ML estimates for materials that may not exist.

crystal; symmetry; case; functional; remark; result
hexagonal Co3GeN2; P6_3/mmc, hexagonal; (10-11) surface; ML-GGA-PBEsol; -; surface energy 1.32 J/m²
orthorhombic Ba15ZrO17; Pmm2, orthorhombic; -; ML-r²SCAN+rVV10; without LO-TO splitting; highest zone-center phonon 519 cm⁻¹
amorphous In74Zn16Se10 oxide; -; -; ML-r²SCAN+rVV10; a learned potential made the glass; formation energy -1.75 eV/atom
CdZnC4; Pc; -; ML-r²SCAN+rVV10; -; predicted band gap 0.00 eV
rhombohedral Zn3Ga25; R-3m, rhombohedral; (02-27) surface; ML-r²SCAN; -; work function 4.22 eV
tetragonal CaIrWP; P4/nmm, tetragonal; (001) surface; ML-r²SCAN; -; work function 2.02 eV
Ge (111) contacted by Ag3Sn; -; -; ML-r²SCAN with HSE06 band edges; this method failed a lab check; electron barrier 0.66 eV
Suzuki-type Na6CdCl8; -; substitutional fluorine impurity at the chlorine site, in the growth that favours it most; ML-r²SCAN with HSE06 band edges; further charges may be stable; formation energy with Fermi level in mid gap 0.70 eV
rhombohedral K6PuO6; R-3, rhombohedral; (3-1-24) surface, from the bulk band edges; ML-r²SCAN; -; ionization energy 2.37 eV
BAs (001) contacted by ZrB12; -; -; ML-r²SCAN; -; interface energy 1.69 J/m²
Mn2Nb4Ag8Se9; C2/m; -; ML-r²SCAN; -; plasma frequency 1.59 eV
cubic thulium monotelluride (TmTe); Fm-3m, cubic; -; ML-r²SCAN+rVV10; -; formation energy -1.38 eV per atom